{"formula": "hexagonal Al3FeIn2Y3", "sg": "P-62m", "xc": "ML-r2SCAN meta-GGA", "resistivity times mean free path along best axis [×10⁻¹⁶ Ω m²]": 38.2}
{"formula": "tetragonal FeOTi", "sg": "P4/mmm", "xc": "ML-r2SCAN+rVV10", "resistivity times mean free path along best axis [×10⁻¹⁶ Ω m²]": 10.3}
{"formula": "hexagonal Se2SnZr", "sg": "P-6m2", "xc": "ML-r2SCAN meta-GGA", "resistivity times mean free path along best axis [×10⁻¹⁶ Ω m²]": 18.5}
{"formula": "orthorhombic AuSc2Ti3", "sg": "Pmm2", "xc": "ML-r2SCAN meta-GGA", "resistivity times mean free path along best axis [×10⁻¹⁶ Ω m²]": 16.8}
{"formula": "trigonal Ba6CeIrPt9", "sg": "P-3m1", "xc": "ML-r2SCAN meta-GGA", "resistivity times mean free path along best axis [×10⁻¹⁶ Ω m²]": 27.9}
{"formula": "trigonal In2N4Zn3", "sg": "P3m1", "xc": "ML-r2SCAN meta-GGA", "resistivity times mean free path along best axis [×10⁻¹⁶ Ω m²]": 158}
{"formula": "orthorhombic Al2HfSc", "sg": "Cmmm", "xc": "ML-r2SCAN meta-GGA", "resistivity times mean free path along best axis [×10⁻¹⁶ Ω m²]": 11.6}
{"formula": "tetragonal In2SiZr", "sg": "I-4m2", "xc": "ML-r2SCAN meta-GGA", "resistivity times mean free path along best axis [×10⁻¹⁶ Ω m²]": 21.6}
{"formula": "tetragonal Al2Cu2Sr", "sg": "P4/nmm", "xc": "ML-r2SCAN meta-GGA", "resistivity times mean free path along best axis [×10⁻¹⁶ Ω m²]": 9.6}
{"formula": "trigonal Fe9Ru3Sc3Ti", "sg": "P3m1", "xc": "ML-r2SCAN meta-GGA", "resistivity times mean free path along best axis [×10⁻¹⁶ Ω m²]": 20.9}
{"formula": "rhombohedral Bi18Eu6P7Te2", "sg": "R3m", "xc": "ML-r2SCAN+rVV10", "resistivity times mean free path along best axis [×10⁻¹⁶ Ω m²]": 81}
{"formula": "Ag4Bi3TlS8", "sg": "R-3m", "xc": "ML-r2SCAN meta-GGA", "resistivity times mean free path along best axis [×10⁻¹⁶ Ω m²]": 258}